Machine-learning estimates, not calculations

With ML-estimated r2SCAN+rVV10, we obtain for Fd-3m MgCu2(100) on Pbcn Mo2C(111) an interface separation energy of 3.51 J/m2.